ML-r2SCAN gives NdGa3(BO3)4 [R32] (at T = 300 K) a κL (isotopically pure) of 5 W m-1 K-1. ML-r2SCAN gives C6H8N2O2 [P2_1/c] (at T = 300 K) a κL (isotopically pure) of 2.1 W m-1 K-1. ML-r2SCAN predicts that Ga3TaTe4 [Cm] (temperature: 300) has a direction-averaged phonon thermal conductivity of the isotopically pure crystal at 300 K from the Boltzmann transport equation with r2SCAN of 4 W m-1 K-1. ML-r2SCAN gives Mg3N2 [Ia-3] (at 300 K) a κL (isotopically pure) of 16 W m-1 K-1. ML-r2SCAN predicts that Li3RuO4 [P2/c] (at T = 300 K) has a κL (isotopically pure) of 4 W m-1 K-1. ML-r2SCAN predicts that Mg5Fe3H20 [I-4m2] (at 300 K) has a κL (isotopically pure) of 4 W m-1 K-1. ML-r2SCAN predicts that Sr3SnOSe4 [Pca2_1] has a direction-averaged phonon thermal conductivity of the isotopically pure crystal at 300 K from the Boltzmann transport equation with r2SCAN of 0.8 W m-1 K-1. ML-r2SCAN predicts that Y2LuGa3Fe2O12 [P2/c] (at T = 300 K) has a κL (isotopically pure) of 5 W m-1 K-1. ML-r2SCAN+rVV10 predicts that Sn(SCN)2 [P-1] has a direction-averaged phonon thermal conductivity of the isotopically pure crystal at 300 K from the Boltzmann transport equation with r2SCAN of 1.1 W m-1 K-1. ML-r2SCAN predicts that NaNd(SiO3)2 [Pmc2_1] (at T = 300 K) has a κL (isotopically pure) of 3.2 W m-1 K-1. ML-r2SCAN predicts that Ca3Mn6O11 [P-3m1] (temperature: 300) has a direction-averaged phonon thermal conductivity of the isotopically pure crystal at 300 K from the Boltzmann transport equation with r2SCAN of 6 W m-1 K-1. ML-r2SCAN+rVV10 gives Mg2Si2AsP3 [P-1] (temperature: 300) a direction-averaged phonon thermal conductivity of the isotopically pure crystal at 300 K from the Boltzmann transport equation with r2SCAN of 14 W m-1 K-1. ML-r2SCAN+rVV10 predicts that ZnIn2P2Te [Cmcm] has a direction-averaged phonon thermal conductivity of the isotopically pure crystal at 300 K from the Boltzmann transport equation with r2SCAN of 10 W m-1 K-1. ML-r2SCAN predicts that Nd4Al4O11 [P1] has a direction-averaged phonon thermal conductivity of the isotopically pure crystal at 300 K from the Boltzmann transport equation with r2SCAN of 7 W m-1 K-1. ML-r2SCAN+rVV10 predicts that RbDySiS4 [P2_12_12_1] (temperature: 300) has a direction-averaged phonon thermal conductivity of the isotopically pure crystal at 300 K from the Boltzmann transport equation with r2SCAN of 1.0 W m-1 K-1. ML-r2SCAN+rVV10 predicts that YAg3SbPS8 [Pnma] (at T = 300 K) has a κL (isotopically pure) of 0.5 W m-1 K-1. ML-r2SCAN+rVV10 predicts that Tl2CdIn2SnTe3S4 [P-1] (at T = 300 K) has a κL (isotopically pure) of 0.4 W m-1 K-1. ML-r2SCAN gives AlO [Imm2] a direction-averaged phonon thermal conductivity of the isotopically pure crystal at 300 K from the Boltzmann transport equation with r2SCAN of 50 W m-1 K-1. ML-r2SCAN+rVV10 predicts that Cu2PuCl6 [P2_1/c] (at T = 300 K) has a κL (isotopically pure) of 0.9 W m-1 K-1. ML-r2SCAN gives Mn3VO6 [Cmc21] (at 300 K) a κL (isotopically pure) of 2.5 W m-1 K-1. ML-r2SCAN gives Tl2ZrW3O12 [C2] (temperature: 300) a direction-averaged phonon thermal conductivity of the isotopically pure crystal at 300 K from the Boltzmann transport equation with r2SCAN of 1.1 W m-1 K-1. ML-r2SCAN+rVV10 gives MoTeS [R3m] a direction-averaged phonon thermal conductivity of the isotopically pure crystal at 300 K from the Boltzmann transport equation with r2SCAN of 33 W m-1 K-1. ML-r2SCAN predicts that HgC4N2H4Br2 [C2/m] (at T = 300 K) has a κL (isotopically pure) of 1.1 W m-1 K-1. ML-r2SCAN predicts that MgSn2HgB18P7 [Pm] (at 300 K) has a κL (isotopically pure) of 12 W m-1 K-1.